Calculated results with some random noise added

baddeleyite-type HfO2, complex of Zr occupying one Hf site and S at a site normally held by O at nearest-neighbour separation by approximate HSE06 -> +4/+2 thermodynamic level (from VBM) 1.3 eV